Estimated by a model fitted to DFT

At the ML-HSE06 level, a K_i interstitial beside the O vacancy in monoclinic HfO2 (space group P21/c) shows a binding energy (positive if they attract) (Fermi level at the conduction band's bottom) of 1.29 eV.

At the ML-predicted HSE06 level, the first-neighbour pair formed by a single P atom replacing O and an extra H atom between lattice sites in θ-Al2O3 shows an energy lowering upon pairing, P_O(-1) + H_i(-1) → P_O–H_i(-2) of -0.36 eV.

At the ML-HSE06 level, tellurium substituting for nitrogen paired with a potassium interstitial in hexagonal GaN shows a binding energy (positive if they attract) (between neutral defects) of -0.28 eV.

According to ML-predicted HSE06, a Se atom occupying a Ge site next to a Cr interstitial in diamond-cubic Ge (space group Fd-3m) has a binding energy when E_F lies at the valence band's top of -0.42 eV.